# ML estimates for known or invented materials (not simulated directly)

Compound & Space group & System & Theory & Remark & Defect formation energy at the valence band maximum (q = +2) [eV] \\
\hline
aluminum arsenate & I41md & As antisite on the Al site (AsAl), Δμ at the growth limit of lowest defect ΔHf & ML-r²SCAN with HSE06 band edges & further charges may be stable & -3.2 \\
NaCaAs & F-43m & In on As's site, in the growth that favours it most & ML-r²SCAN+rVV10 with HSE06 band edges & further charges may be stable & 0.9 \\
HgZn2S3 & Cc & Hg vacancy, in the growth that favours it most & ML-r²SCAN+rVV10 with HSE06 band edges & further charges may be stable & 1.5 \\
MgBeS2 & I-42d & N at the S position (NS), Δμ at the growth limit of lowest defect ΔHf & ML-r²SCAN with HSE06 band edges & further charges may be stable & 2.0 \\
CsCdP3O9 & Pnma & C on O's site, in the growth that favours it most & ML-r²SCAN with HSE06 band edges & further charges may be stable & 0.5 \\
Ru3Al2Se3 & P-1 & native Ru interstitial (Ru_i), Δμ at the growth limit of lowest defect ΔHf & ML-r²SCAN with HSE06 band edges & further charges may be stable & 1.8 \\
Ca4O(SeO3)Se2 & Pm & S at the O position (SO), Δμ at the growth limit of lowest defect ΔHf & ML-r²SCAN with HSE06 band edges & further charges may be stable & 2.7 \\
indium phosphide & P63mc & vanadium at the In position, Δμ at the growth limit of lowest defect ΔHf & ML-r²SCAN+rVV10 with HSE06 band edges & further charges may be stable & 1.8 \\
CuAlTe2 & I-42d & Cr on Cu's site, in the growth that favours it most & ML-r²SCAN with HSE06 band edges & further charges may be stable & 1.2 \\
Tl2P2S6 & Immm & N at the S position (NS), Δμ at the growth limit of lowest defect ΔHf & ML-r²SCAN+rVV10 with HSE06 band edges & further charges may be stable & 1.7 \\
SrGaTaO5 & C2/c & Fe on Sr's site, in the growth that favours it most & ML-r²SCAN with HSE06 band edges & further charges may be stable & -1.9 \\
orthorhombic CsHoZnSe₃ & Cmcm & zinc antisite on the cesium site, in the growth that favours it most & ML-r²SCAN+rVV10 with HSE06 band edges & further charges may be stable & 0.7 \\
CdBeSe2 & Pna21 & native Be interstitial (Be_i), Δμ at the growth limit of lowest defect ΔHf & ML-r²SCAN with HSE06 band edges & further charges may be stable & -0.7 \\
Na3SrCe3S9 & Cmce & native S interstitial (S_i), Δμ at the growth limit of lowest defect ΔHf & ML-r²SCAN with HSE06 band edges & further charges may be stable & 0.2 \\
BaTaF7 & Pa-3 & S at the F position (SF), Δμ at the growth limit of lowest defect ΔHf & ML-r²SCAN with HSE06 band edges & further charges may be stable & -3.9 \\
MgBe4Ni3Te8 & I-42d & Mg antisite on the Be site (MgBe), Δμ at the growth limit of lowest defect ΔHf & ML-r²SCAN+rVV10 with HSE06 band edges & further charges may be stable & 1.1 \\
Al2SbAs & I-42d & Co at the Al position (CoAl), Δμ at the growth limit of lowest defect ΔHf & ML-r²SCAN+rVV10 with HSE06 band edges & further charges may be stable & 2.7 \\
CaAlSiO4F & C2/c & S on F's site, in the growth that favours it most & ML-r²SCAN with HSE06 band edges & further charges may be stable & 1.0 \\
CuBe2GaS4 & I-42m & S-site vacancy (VS), Δμ at the growth limit of lowest defect ΔHf & ML-r²SCAN with HSE06 band edges & further charges may be stable & 0.8 \\
KZn2(BO3)Cl2 & R32 & Zn-site vacancy (VZn), Δμ at the growth limit of lowest defect ΔHf & ML-r²SCAN with HSE06 band edges & further charges may be stable & 3.5 \\
barium thioaluminate & P21/c & Ba-site vacancy (VBa), Δμ at the growth limit of lowest defect ΔHf & ML-r²SCAN with HSE06 band edges & further charges may be stable & 1.1 \\
barium titanate & R3m & N at the O position (NO), Δμ at the growth limit of lowest defect ΔHf & ML-r²SCAN with HSE06 band edges & further charges may be stable & -0.9 \\
Ca4P6O19 & P-1 & C at the O position (CO), Δμ at the growth limit of lowest defect ΔHf & ML-r²SCAN with HSE06 band edges & further charges may be stable & -1.2 \\
titanium dioxide & I41/amd & Al at the Ti position (AlTi), Δμ at the growth limit of lowest defect ΔHf & ML-r²SCAN with HSE06 band edges & further charges may be stable & 0.0 \\
BaFe6Bi2O13 & P21/c & Bi-site vacancy (VBi), Δμ at the growth limit of lowest defect ΔHf & ML-r²SCAN with HSE06 band edges & further charges may be stable & 2.3 \\
MgZnS2 & I-4 & S-site vacancy (VS), Δμ at the growth limit of lowest defect ΔHf & ML-r²SCAN with HSE06 band edges & further charges may be stable & -1.7 \\
SrHfV2O8 & C2/m & native O interstitial (O_i), Δμ at the growth limit of lowest defect ΔHf & ML-r²SCAN with HSE06 band edges & further charges may be stable & 0.1 \\
Cd3Se2S & Cc & P at the S position (PS), Δμ at the growth limit of lowest defect ΔHf & ML-r²SCAN+rVV10 with HSE06 band edges & further charges may be stable & 1.3 \\
SrYAgSe2S & Cmcm & native S interstitial (S_i), Δμ at the growth limit of lowest defect ΔHf & ML-r²SCAN with HSE06 band edges & further charges may be stable & 1.5 \\
Y4Al2O9 & P21/c & N on O's site, in the growth that favours it most & ML-r²SCAN with HSE06 band edges & further charges may be stable & -1.3 \\
scandium tantalate & Pnc2 & Ti at the Ta position (TiTa), Δμ at the growth limit of lowest defect ΔHf & ML-r²SCAN with HSE06 band edges & further charges may be stable & 0.1 \\
Ba2SiTe4 & Pnma & native Te interstitial (Te_i), Δμ at the growth limit of lowest defect ΔHf & ML-r²SCAN with HSE06 band edges & further charges may be stable & 0.3 \\